Machine-learning estimates, not calculations

Within estimated r2SCAN+rVV10, Fd-3m HfMo2(100) on Pm-3m SrMg(100) is found to have a work of separation of 2.85 J/m². cubic ScRh$_3$(100) with a cubic NbRh$_3$(110) overlayer was studied in estimated r2SCAN+rVV10, where its work of separation equals 5.16 J/m². tetragonal ZnSiAs$_2$(100) with an orthorhombic YSi(111) overlayer was studied in estimated r2SCAN+rVV10 (remark: this method failed a lab check: work of separation), where its work of separation equals 1.13 J/m². Within estimated r2SCAN+rVV10, tetragonal Ba$_2$ZrO$_4$(001) with a tetragonal AgGaS$_2$(101) overlayer is found to have a work of separation of 0.89 J/m². Ga(010)/HfC(001) was studied in estimated r2SCAN+rVV10 (remark: this method has passed no lab check, and failed one on pairs that react), where its work of separation equals 2 J/m². Within estimated r2SCAN+rVV10, cubic LaZn(110) with a cubic Nb(110) overlayer is found to have a work of separation of 2.73 J/m². Within estimated r2SCAN+rVV10, trigonal La$_2$O$_3$(01$\bar{1}$1) with a rhombohedral NiCl$_2$(0001) overlayer is found to have a work of separation of 0.39 J/m². hexagonal Ru(0001) with a cubic PdAs$_2$(111) overlayer was studied in estimated r2SCAN+rVV10, where its work of separation equals 3.43 J/m². Within estimated r2SCAN+rVV10, Fm-3m Au(110) on Pnma FeB(001) is found to have a work of separation of 2.82 J/m². Pnnm CuSe2(010) on R-3 CaSnF6(11-20) was studied in estimated r2SCAN+rVV10 (remark: this method failed a lab check: work of separation), where its work of separation equals 0.27 J/m². Within estimated r2SCAN+rVV10, tetragonal PtS(101) with a tetragonal ZnP$_2$(001) overlayer is found to have a work of separation of 1.31 J/m². Within estimated r2SCAN+rVV10, hexagonal Zr(10$\bar{1}$1) with an orthorhombic Ni$_3$B(010) overlayer is found to have a work of separation of 5.1 J/m². orthorhombic BaAg$_2$(011) with a cubic Rh(111) overlayer was studied in estimated r2SCAN+rVV10, where its work of separation equals 2.38 J/m². monoclinic NbAs$_2$(001) with a cubic TaIr$_3$(110) overlayer was studied in estimated r2SCAN+rVV10, where its work of separation equals 4.22 J/m². tetragonal AgYTe$_2$(001) with a cubic LaNi$_2$(100) overlayer was studied in estimated r2SCAN+rVV10 (remark: this method failed a lab check: work of separation), where its work of separation equals 1.54 J/m². hexagonal BaAg$_5$(0001) with an orthorhombic Co$_2$Si(001) overlayer was studied in estimated r2SCAN+rVV10, where its work of separation equals 2.22 J/m². Within estimated r2SCAN+rVV10, P213 FeSi(100) on Fm-3m CaSe(100) is found to have a work of separation of 1.67 J/m². trigonal SiO$_2$(10$\bar{1}$1) with a cubic RbH(110) overlayer was studied in estimated r2SCAN+rVV10, where its work of separation equals 1.84 J/m². tetragonal W$_5$Si$_3$(101) with a hexagonal Ru(0001) overlayer was studied in estimated r2SCAN+rVV10, where its work of separation equals 5.38 J/m². Fm-3m LaSb(100) on Fd-3m Gd2Ti2O7(100) was studied in estimated r2SCAN+rVV10 (remark: this method failed a lab check: work of separation), where its work of separation equals 0.98 J/m². cubic LaSn$_3$(100) with a cubic HfB$_{12}$(100) overlayer was studied in estimated r2SCAN+rVV10, where its work of separation equals 2.18 J/m². monoclinic LaNbO$_4$(110) with a cubic La(100) overlayer was studied in estimated r2SCAN+rVV10 (remark: this method failed a lab check: work of separation), where its work of separation equals 1.23 J/m². I-42d CuInTe2(110) on Aea2 Si2CN4(100) was studied in estimated r2SCAN+rVV10, where its work of separation equals 0.51 J/m². Within estimated r2SCAN+rVV10, hexagonal Hf$_3$Al$_3$C$_5$(0001) with a hexagonal YCu$_5$(0001) overlayer is found to have a work of separation of 2.99 J/m².